ML-r2SCAN+U+rVV10 predicts that triclinic AuNp₂I₈ (space group P1̄, No. 2) has a root mean square (RMS) electron velocity on the Fermi surface of 1.46 ×10⁵ m/s.
ML-r²SCAN predicts that RuNi3Ge2 (space group C2/m) has a root mean square (RMS) electron velocity on the Fermi surface of 2.42 ×10⁵ m/s.
ML-r²SCAN predicts that rhombohedral NiCo₃Nb₃Ba₅ (space group R3, No. 146) has a root mean square (RMS) electron velocity on the Fermi surface of 1.94 ×10⁵ m/s.
ML-r²SCAN gives monoclinic Fe₂Rh₄Au₃ (space group C2/m, No. 12) a root mean square (RMS) electron velocity on the Fermi surface of 3.54 ×10⁵ m/s.
ML-r2SCAN+rVV10 predicts that tetragonal MgInGe₄Bi₃ (space group I4/mmm, No. 139) has a root mean square (RMS) electron velocity on the Fermi surface of 8.1 ×10⁵ m/s.
ML-r²SCAN predicts that cubic Nb₆GaZr (space group Pm3̄, No. 200) has a root mean square (RMS) electron velocity on the Fermi surface of 2.95 ×10⁵ m/s.
ML-r²SCAN gives cubic AgGeFe₄ (space group F4̄3m, No. 216) a root mean square (RMS) electron velocity on the Fermi surface of 4.52 ×10⁵ m/s.
ML-r²SCAN gives triclinic Sc₂AuGa₂ (space group P1, No. 1) a root mean square (RMS) electron velocity on the Fermi surface of 3.27 ×10⁵ m/s.
ML-r²SCAN gives orthorhombic Ba₄Cu₃Se (space group Pmm2, No. 25) a root mean square (RMS) electron velocity on the Fermi surface of 3.12 ×10⁵ m/s.
ML-r²SCAN gives monoclinic RbNa₂Ti₂Co₃Sn₂ (space group Pm, No. 6) a root mean square (RMS) electron velocity on the Fermi surface of 2.12 ×10⁵ m/s.
ML-r²SCAN gives tetragonal Sr₂Au₄PtIr₃ (space group P4̄m2, No. 115) a root mean square (RMS) electron velocity on the Fermi surface of 3.93 ×10⁵ m/s.
ML-r²SCAN gives Pt5HgSe (space group P4/mmm) a root mean square (RMS) electron velocity on the Fermi surface of 4.50 ×10⁵ m/s.
ML-r²SCAN predicts that orthorhombic Zr₃AlAs (space group Cmcm, No. 63) has a root mean square (RMS) electron velocity on the Fermi surface of 3.56 ×10⁵ m/s.
ML-r²SCAN predicts that hexagonal Sc₂CoNi₃ (space group P6₃/mmc, No. 194) has a root mean square (RMS) electron velocity on the Fermi surface of 2.16 ×10⁵ m/s.
ML-r²SCAN predicts that Y4TaVGa3Mo3 (space group I4/mmm) has a root mean square (RMS) electron velocity on the Fermi surface of 3.10 ×10⁵ m/s.
ML-r²SCAN predicts that monoclinic Y₂InCu₂ (space group Cm, No. 8) has a root mean square (RMS) electron velocity on the Fermi surface of 3.59 ×10⁵ m/s.
ML-r²SCAN predicts that monoclinic Cr₂Rh₄GaAl (space group P2/m, No. 10) has a root mean square (RMS) electron velocity on the Fermi surface of 2.18 ×10⁵ m/s.
ML-r²SCAN gives BaYPd2 (space group R-3m) a root mean square (RMS) electron velocity on the Fermi surface of 5.34 ×10⁵ m/s.
ML-r²SCAN gives rhombohedral LaFe₉In₂ (space group R3̄m, No. 166) a root mean square (RMS) electron velocity on the Fermi surface of 3.01 ×10⁵ m/s.
ML-r²SCAN predicts that monoclinic Cr₂ZrS₄ (space group C2/m, No. 12) has a root mean square (RMS) electron velocity on the Fermi surface of 3.14 ×10⁵ m/s.
ML-r²SCAN predicts that rhombohedral La₂MgCu₆Al (space group R3̄m, No. 166) has a root mean square (RMS) electron velocity on the Fermi surface of 3.60 ×10⁵ m/s.
ML-r²SCAN predicts that MgGe (space group Pm-3m) has a root mean square (RMS) electron velocity on the Fermi surface of 14.2 ×10⁵ m/s.
ML-r²SCAN predicts that tetragonal Ti₂Zn₂Ir₄B (space group I4/mmm, No. 139) has a root mean square (RMS) electron velocity on the Fermi surface of 4.91 ×10⁵ m/s.
ML-r²SCAN gives monoclinic Ba₈Zn₂Ga (space group C2/m, No. 12) a root mean square (RMS) electron velocity on the Fermi surface of 2.23 ×10⁵ m/s.